All values below are estimates from a machine-learned model of what the named method would give, not calculations or measurements. Some random noise has been added.

The surrogate r2SCAN meta-GGA value of the segregation energy (minimum dopant energy over interface sites minus its energy within the semiconductor) for substitutional N located at the Ge(111)/Zr boundary (remark: an idealized interface) is -3.99 eV.
Applied to Al at a site normally held by Si at the interface of Pd2B on Si(001) (remark: an idealized interface), surrogate r2SCAN meta-GGA gives the best-site segregation energy (interface minus semiconductor interior) as about -1.5 eV.
Modelling an interface between AuGa and Ge(110) containing the C_Ge substitutional defect (remark: an idealized interface) with surrogate r2SCAN meta-GGA, one finds that the interfacial dopant segregation energy is about -0.47 eV.
The entry for ZrPt3 on SiGe(110) with interstitial Mo at the interface (remark: an idealized interface) records the surrogate r2SCAN meta-GGA segregation energy (minimum dopant energy over interface sites minus its energy within the semiconductor) as -1.6 eV.
With surrogate r2SCAN meta-GGA, the segregation energy (final minus initial energy as the dopant leaves the semiconductor interior for the best interface site) for one C atom in place of a host Si atom in the interfacial region of PdGa/Si(001) (remark: an idealized interface) is -0.4 eV.
The segregation energy (best interface site versus semiconductor bulk, negative values favour pile-up) for Zn occupying one Ge site at the interface of CuGa2 (relaxed from COD 1524302) on Ge(110) (remark: an idealized interface), according to surrogate r2SCAN meta-GGA, is about -0.5 eV.
Modelling a single B interstitial at the Si(001) face beneath a layer of WGe2 (remark: an idealized interface) with surrogate r2SCAN meta-GGA, one finds that the dopant segregation energy (positive if the dopant prefers the semiconductor interior to every interface site) is -3.9 eV.
The surrogate r2SCAN meta-GGA energy of segregation (dopant at the optimal interface site minus dopant in the semiconductor) for Ge at a site normally held by Si at the interface between Al0.6Nd0.4O1.5 and Si(001) (remark: an idealized interface; a learned potential made the glass) is 0.0 eV.
The predicted interface segregation energy (lowest-energy interface site minus semiconductor bulk site) for an interface between YIr2 and Ge(110) containing substitutional C (remark: an idealized interface), using surrogate r2SCAN meta-GGA, is -0.1 eV.
Evaluating the segregation energy per dopant atom for RhGe (MnP type) on Ge(001) with a single Ru interstitial at the interface (remark: an idealized interface) with surrogate r2SCAN meta-GGA gives -2.8 eV.
As for an extra C atom between lattice sites at the plane of contact between TiAl and Si(111) (remark: an idealized interface), the energy of segregation (dopant at the optimal interface site minus dopant in the semiconductor) with surrogate r2SCAN meta-GGA comes out at about -1.9 eV.
Within surrogate r2SCAN meta-GGA, the interfacial segregation energy (energy at the preferred interface site, taking the semiconductor interior as zero) for the Zr interstitial at the interface that SiGe(001) forms with Er (remark: an idealized interface) comes to -1.9 eV.
